Surrogate-model predictions

NaCl-type NdSb(100) on wurtzite-derived Mg2PN3(100) by ML-estimated r²SCAN+rVV10 (remark: this method failed a lab check: work of separation) -> work of separation W_sep 0.72 J m⁻²
I4/mmm Y2BiO2(101) on Pnnm InS(010) by ML-estimated r²SCAN+rVV10 (remark: this method failed a lab check: work of separation) -> work of separation W_sep 1.51 J m⁻²
cubic Fe(110) on orthorhombic TiGe2(010) by ML-estimated r²SCAN+rVV10 -> work of separation W_sep 3.28 J m⁻²
P63/mmc Be(10-10) on Pnma SnS(100) by ML-estimated r²SCAN+rVV10 (remark: this method failed a lab check: work of separation) -> work of separation W_sep 0.78 J m⁻²
hexagonal Zr(10-10) on monoclinic ScTaO4(110) by ML-estimated r²SCAN+rVV10 (remark: this method failed a lab check: work of separation) -> work of separation W_sep 2.65 J m⁻²
tetragonal CuAl2(101) on orthorhombic Sr2Sn(001) by ML-estimated r²SCAN+rVV10 (remark: this method failed a lab check: work of separation) -> work of separation W_sep 1.57 J m⁻²
hexagonal Cd(0001) on trigonal Hf2N2S(0001) by ML-estimated r²SCAN+rVV10 (remark: this method failed a lab check: work of separation) -> work of separation W_sep 0.67 J m⁻²
I4/mcm Ta2B(101) on Fm-3m CaS(100) by ML-estimated r²SCAN+rVV10 (remark: this method failed a lab check: work of separation) -> work of separation W_sep 1.3 J m⁻²
face-centered cubic Ag(110) on rhombohedral RbLuSe2(0001) by ML-estimated r²SCAN+rVV10 (remark: this method failed a lab check: work of separation) -> work of separation W_sep 0.34 J m⁻²
C40 NbGe2(0001) on ε-GaSe(0001) by ML-estimated r²SCAN+rVV10 (remark: this method failed a lab check: work of separation) -> work of separation W_sep 0.6 J m⁻²
Ag(001) in contact with Nb2C(0001) (anti-CdI2 type) by ML-estimated r²SCAN+rVV10 (remark: this method has passed no lab check, and failed one on pairs that react) -> work of separation W_sep 3.17 J m⁻²
tetragonal Y2BiO2(103) on rhombohedral Sr2NI(10-14) by ML-estimated r²SCAN+rVV10 (remark: this method failed a lab check: work of separation) -> work of separation W_sep 1.08 J m⁻²